Values estimated by a neural network for real and hypothetical materials

La3Ag2Zn2Ir4 (space group Immm), (112) surface | ML-r²SCAN | work function φ: 3.53 eV